Machine-learning estimates, not calculations

ML-estimated r2SCAN+rVV10 gives the MoSi₂ (101)/RuAs₂ (010) interface (remark: this method failed a lab check: work of separation) a work of separation of 2.3 J m⁻².

ML-estimated r2SCAN+rVV10 predicts that the hexagonal NbN (10-10)/TaO₂ (110) interface has a work of separation of 0.77 J m⁻².